Read every value below as a machine-learned estimate of what the stated method would give, not as a calculation or measurement. Some random noise has been added.

Going by ML-estimated r²SCAN+rVV10, the interfacial work of separation (both surfaces relaxed, impurity retained by the one that binds it more strongly) for the NiAl (110)-on-W5Si3-type Mo5Si3 (101) interface carrying Mn impurities at 7.7e14 cm⁻² (remark: this method has passed no lab check, and failed one on pairs that react) should be about 3.5 J/m^2.
Question: For Co (0001) in contact with rock salt-type LiF (001) across an interface containing an amount of S equivalent to 0.75 ML (remark: this method failed a lab check: a work of adhesion's change between two substrates), what is the relaxed work of separation in ML-estimated r²SCAN+rVV10? Answer: 0.25 J/m^2.
In this work, the relaxed separation work (lower of the values for leaving the impurity on the film or on the substrate) for an interface holding H at 12.6 atoms per nm² between RuAl (110) and B-terminated aluminium diboride-type ZrB2 (0001) (remark: not checked against measurements) at the ML-estimated DFT (r2SCAN) level is 1.45 J/m^2.
Going by ML-estimated DFT (r2SCAN), the relaxed separation work (lower of the values for leaving the impurity on the film or on the substrate) for an overlayer of W (110) on Fe2P-type Pd2Si (0001) with 6.9 atoms of Al per square nanometre at the buried interface (remark: not checked against measurements) should be 3.8 J/m^2.
Turning to Au (111) deposited over 1.2e15 O atoms per square centimetre on scheelite-type SrMoO4 (001) (remark: this method failed a lab check: a work of adhesion's change between two substrates), the ML-estimated r²SCAN+rVV10 separation energy per unit area (after relaxation, impurity kept on the side that minimizes the energy) amounts to 0.4 J/m^2.
The ML-estimated r²SCAN+rVV10 work of separation (relaxed, with the impurity staying on whichever surface gives the lower energy) for the Ir (111)/ruthenium diboride-type RuB2 (110) interface with F impurities at 1.1e15 cm⁻² (remark: this method has passed no lab check, and failed one on pairs that react) is about 0.59 J/m^2.
In the case of the interface between Ag (001) and rutile-type SnO2 (110) containing a sheet density of 4.7e14 F atoms per cm² (remark: not checked against measurements), the interfacial work of separation from ML-estimated DFT (r2SCAN) is about 1.26 J/m^2.
In the ML-estimated DFT (r2SCAN) description of Pt (111) on rock salt-type VN (001) with 4.3 atoms/nm² of O where the two meet (remark: not checked against measurements), the relaxed interfacial work of separation is 0.2 J/m^2.
